Calculated results with some random noise added

Q: What does approximate HSE give for the complex formed by interstitial O and Hf-site Si (O<sub>i</sub>–Si<sub>Hf</sub>) in o-hafnium oxide in Pca2<sub>1</sub>?
A: The binding energy (positive if they attract) (Si_Hf(0) + O_i(-2) → Si_Hf–O_i(-2)) is 1.43 eV.

Q: What does approximate r²SCAN give for Sb migration by the interstitial mechanism in WS2 in P63/mmc (bulk 2H, charge 0, unpaired electrons: 1) (remark: r2SCAN's barrier changed by -0.34 eV from the smaller supercell to the larger, so it may not be converged in the cell's size)?
A: The migration barrier (within the (0 0 1) plane) is 0.7 eV.

Task: estimate the approximate HSE result for the complex formed by the Ga vacancy and Ga-site Sn (V<sub>Ga</sub>–Sn<sub>Ga</sub>) in α-gallium nitride.
Answer: binding energy (positive if they attract) (Sn_Ga(+1) + v_Ga(-3) → Sn_Ga–v_Ga(-2)) 1.68 eV

Q: What does approximate HSE give for the complex formed by an interstitial H atom and the Ga vacancy (H<sub>i</sub>–V<sub>Ga</sub>) in ZB gallium arsenide (remark: v_Ga–H_i can rearrange into a lower defect; v_Ga can rearrange into a lower defect)?
A: The binding energy (positive if they attract) (v_Ga(-2) + H_i(+1) → v_Ga–H_i(-1)) is 2.25 eV.

Task: estimate the approximate HSE result for Sn on Ga's site next to W on In's site in InGaZnO4 in P2/m (an ordered alloy) (remark: Sn_Ga–W_In(+4) can rearrange into a lower defect; Sn_Ga–W_In(+4) may not be converged; Sn_Ga–W_In(+3) can rearrange into a lower defect).
Answer: transition level above valence band (+4/+3) 1.43 eV

Q: What does approximate HSE give for Zr-site Ba (Ba<sub>Zr</sub>) in m-zirconia (remark: the host may rearrange around Ba_Zr(0))?
A: The transition level below conduction band (0/-2) is 3.61 eV.

Task: estimate the approximate r²SCAN result for B interstitial migration in fcc gold.
Answer: migration barrier (in all three dimensions) 0.42 eV

Task: estimate the approximate HSE result for the complex formed by the O vacancy and the O vacancy (V<sub>O</sub>–V<sub>O</sub>) in rhombohedral lanthanum aluminate.
Answer: transition level above valence band (+1/0) 3.99 eV